Predictions of a model fitted to DFT

ML-r²SCAN with HSE06's shift gives glassy Bi28.4Al6.8Y4.8O60 (remark: a learned potential made the glass; this method failed a lab check) an estimated optical gap E_opt from Tauc extrapolation of 3.20 eV.
ML-r²SCAN with HSE06's shift predicts that glassy Ta21.3W6.4O72.3 (remark: a learned potential made the glass; this method failed a lab check) has an estimated optical gap E_opt from Tauc extrapolation of 4.23 eV.
ML-r²SCAN with HSE06's shift gives amorphous Ge93La7 oxide (remark: a learned potential made the glass; this method failed a lab check) an estimated optical gap E_opt from Tauc extrapolation of 4.75 eV.
ML-r²SCAN with HSE06's shift predicts that amorphous Cu50Y31La19 oxide (remark: a learned potential made the glass; this method failed a lab check) has an estimated optical gap E_opt from Tauc extrapolation of 3.85 eV.
ML-r²SCAN with HSE06's shift gives amorphous Ge23Sn10Te36Se31 (remark: a learned potential made the glass; this method failed a lab check) an estimated optical gap E_opt from Tauc extrapolation of 0.67 eV.
ML-r²SCAN with HSE06's shift predicts that glassy Si22.8Mg18.1B6.7O10N42.5 (remark: a learned potential made the glass; this method failed a lab check) has an estimated optical gap E_opt from Tauc extrapolation of 4.44 eV.
ML-r²SCAN with HSE06's shift gives amorphous As48Zr11Te8S33 (remark: a learned potential made the glass; this method failed a lab check) an estimated optical gap E_opt from Tauc extrapolation of 1.22 eV.
ML-r²SCAN with HSE06's shift gives glassy Al20.2Hf11Zr5.5O63.3 (remark: a learned potential made the glass; this method failed a lab check) an estimated optical gap E_opt from Tauc extrapolation of 5.57 eV.
ML-r²SCAN with HSE06's shift predicts that glassy La24Al13.5Hf6.1O32.1N24.2 (remark: a learned potential made the glass; this method failed a lab check) has an estimated optical gap E_opt from Tauc extrapolation of 3.31 eV.
ML-r²SCAN with HSE06's shift gives glassy MoTe9 (remark: a learned potential made the glass; this method failed a lab check) an estimated optical gap E_opt from Tauc extrapolation of 0.60 eV.
ML-r²SCAN with HSE06's shift predicts that glassy Si24.5Al5P4O66.5 (remark: a learned potential made the glass; this method failed a lab check) has an estimated optical gap E_opt from Tauc extrapolation of 7.38 eV.
ML-r²SCAN with HSE06's shift gives amorphous Co59Al33P8 oxide (remark: a learned potential made the glass; this method failed a lab check) an estimated optical gap E_opt from Tauc extrapolation of 4.08 eV.
ML-r²SCAN with HSE06's shift gives glassy Ti18.1La9.1Ge7.7O65.2 (remark: a learned potential made the glass; this method failed a lab check) an estimated optical gap E_opt from Tauc extrapolation of 4.37 eV.
ML-r²SCAN with HSE06's shift predicts that glassy Te38.2O32.8N29.1 (remark: a learned potential made the glass; this method failed a lab check) has an estimated optical gap E_opt from Tauc extrapolation of 2.45 eV.
ML-r²SCAN with HSE06's shift predicts that amorphous Sb69Se27S4 (remark: a learned potential made the glass; this method failed a lab check) has an estimated optical gap E_opt from Tauc extrapolation of 0.39 eV.
ML-r²SCAN with HSE06's shift predicts that glassy Sn16.3Mg11.6Ta5.4Ge2.9O63.7 (remark: a learned potential made the glass; this method failed a lab check) has an estimated optical gap E_opt from Tauc extrapolation of 3.58 eV.